Machine-learning estimates for known or invented materials (not simulated directly).

formula	space group	case	functional	remark	result
rhombohedral lanthanum indium oxide (La3InO6)	R-3, #148	oxygen vacancy, in the growth environment that most promotes this defect	ML-r²SCAN with HSE06 band edges	further charges may be stable	formation energy with Fermi level in mid gap 1.29 eV
trigonal barium calcium telluride (Ba2CaTe3)	P-3m1, #164	ytterbium substitutional on calcium, in the growth environment that most promotes this defect	ML-r²SCAN+rVV10 with HSE06 band edges	further charges may be stable	formation energy with Fermi level in mid gap -0.01 eV
palmierite (K2PbS2O8)	-	nitrogen substitutional on oxygen, in the growth environment that most promotes this defect	ML-r²SCAN with HSE06 band edges	further charges may be stable	formation energy with Fermi level in mid gap 2.82 eV
tetragonal magnesium beryllium tin arsenide (MgBeSn2As4)	I-4, #82	gallium substitutional on magnesium, in the growth environment that most promotes this defect	ML-r²SCAN+rVV10 with HSE06 band edges	further charges may be stable	formation energy with Fermi level in mid gap 0.11 eV
hexagonal CuLa3SiSe7	P63, #173	interstitial hydrogen, in the growth environment that most promotes this defect	ML-r²SCAN with HSE06 band edges	further charges may be stable	formation energy with Fermi level in mid gap 1.67 eV
BaCa2O3	Immm	O vacancy, in the growth that favours it most	ML-r²SCAN with HSE06 band edges	further charges may be stable	formation energy with Fermi level in mid gap -0.55 eV
monoclinic magnesium zinc telluride (MgZn2Te3)	Cc, #9	interstitial cadmium	an ML model of the study of a defect (r²SCAN+rVV10, against HSE06's band edges)	further charges may be stable	defect's formation energy in mid-gap, under the growth that favours it 2.17 eV
Na7Co2O6	Cc	Sc on Na's site, in the growth that favours it most	ML-r²SCAN with HSE06 band edges	further charges may be stable	formation energy with Fermi level in mid gap 1.81 eV
tetragonal CdZnZrMg2Se7	I-42m, #121	zinc vacancy, in the growth environment that most promotes this defect	ML-r²SCAN with HSE06 band edges	further charges may be stable	formation energy with Fermi level in mid gap 1.33 eV
tetragonal Bi2Ge2O7	I-42d, #122	sodium substitutional on germanium	an ML model of the study of a defect (r²SCAN, against HSE06's band edges)	further charges may be stable	defect's formation energy in mid-gap, under the growth that favours it 1.48 eV
tetragonal cadmium beryllium sulfide (Cd3BeS4)	I-42m, #121	silver substitutional on cadmium	an ML model of the study of a defect (r²SCAN, against HSE06's band edges)	further charges may be stable	defect's formation energy in mid-gap, under the growth that favours it 0.39 eV
triclinic Ca2Zn2Si3SnN8	P-1, #2	aluminum substitutional on silicon, in the growth environment that most promotes this defect	ML-r²SCAN with HSE06 band edges	further charges may be stable	formation energy with Fermi level in mid gap 0.57 eV